Machine-learning estimates, not calculations

According to ML-estimated r2SCAN+rVV10, BeSe(110) (F-43m) on a Ba<sub>2</sub>ZnSb<sub>2</sub>(110) (Ibam) substrate has a work of separation of 0.4 J/m2.

According to ML-estimated r2SCAN+rVV10, CoSi<sub>2</sub>(110) (Fm-3m) on a Ta<sub>2</sub>N(0001) (P-31m) substrate has a work of separation of 5.1 J/m2.

At the ML-estimated r2SCAN+rVV10 level, BaMg<sub>2</sub>P<sub>2</sub>(0001) (P-3m1) on a ThS<sub>2</sub>(001) (Pnma) substrate shows a work of separation of 1.3 J/m2.

According to ML-estimated r2SCAN+rVV10, CdP<sub>2</sub>(100) (Pna2<sub>1</sub>) on a LaN(100) (Fm-3m) substrate has a work of separation of 1 J/m2.

According to ML-estimated r2SCAN+rVV10, AlGaN<sub>2</sub>(100) (Pmc2<sub>1</sub>) [wurtzite (11-20)] on a HfO<sub>2</sub>(110) (Fm-3m) substrate has a work of separation of 2 J/m2.

According to ML-estimated r2SCAN+rVV10, Ti(10-11) (P6<sub>3</sub>/mmc) on a RuAl(100) (Pm-3m) substrate has a work of separation of 7.2 J/m2.

According to ML-estimated r2SCAN+rVV10, P4/mmm NbRu(101) on P63/mcm Ti5Si3(10-11) has a work of separation of 4.3 J/m2.

According to ML-estimated r2SCAN+rVV10, Pm-3n V3Sn(100) on Fm-3m ThN(100) has a work of separation of 2.8 J/m2.